## Co2NiCu5 [R-3m], neutral copper vacancy (V_Cu), copper chemical potential at its upper limit
ML-DFT (r2SCAN) results
E_f: 1.16 eV

## Be2TeSe [P4/nmm], neutral Se vacancy, Se-rich
ML-DFT (r2SCAN) results
E_f: 4.60 eV

## ordered Sc0.75In0.25N [P4mm], neutral scandium vacancy (V_Sc), scandium chemical potential at its upper limit
ML-DFT-PBEsol results
E_f: 8.42 eV

## ScCoNi [Pnma], neutral cobalt vacancy (V_Co), cobalt chemical potential at its upper limit
ML-DFT (r2SCAN) results
E_f: 1.29 eV

## Mn4C2O9 [P-3c1], neutral O vacancy, O-rich
ML-r2SCAN+U results
E_f: 3.44 eV

## Li2MgZr2N4 [P63/mmc], neutral nitrogen vacancy (V_N), nitrogen chemical potential at its upper limit
ML-DFT (r2SCAN) results
E_f: 3.76 eV

## Bi6WO12 [R-3], neutral oxygen vacancy (V_O), oxygen chemical potential at its upper limit
ML-DFT (r2SCAN) results
E_f: 3.37 eV

## ordered BaGa3.5Al0.5 [P-4m2], neutral barium vacancy (V_Ba), barium chemical potential at its upper limit
ML-DFT (r2SCAN) results
E_f: 3.26 eV

## FeAsO4 [P3121], neutral oxygen vacancy (V_O), oxygen chemical potential at its upper limit
ML-r2SCAN+rVV10 results
E_f: 2.84 eV

## LaAu2In2 [Pmmn], neutral lanthanum vacancy (V_La), lanthanum chemical potential at its upper limit
ML-DFT (r2SCAN) results
E_f: 3.57 eV

## Co6CdIn5 [Cmmm], neutral indium vacancy (V_In), indium chemical potential at its upper limit
ML-DFT (r2SCAN) results
E_f: 1.32 eV

## Ni3Pt2Ga2 [Ibam], neutral Ni vacancy, Ni-rich
ML-DFT (r2SCAN) results
E_f: 0.65 eV

## Pb7Rh4Se13 [C2/m], neutral selenium vacancy (V_Se), selenium chemical potential at its upper limit
ML-DFT (r2SCAN) results
E_f: 1.58 eV

## La [P63/mmc], neutral lattice vacancy (V_La), lanthanum chemical potential at its upper limit
ML-DFT (r2SCAN) results
E_f: 1.45 eV

## GaB7O12 [R-3], neutral boron vacancy (V_B), boron chemical potential at its upper limit
ML-DFT (r2SCAN) results
E_f: 9.88 eV

## W2Fe3P [P63/mmc], neutral tungsten vacancy (V_W), tungsten chemical potential at its upper limit
ML-DFT (r2SCAN) results
E_f: 1.72 eV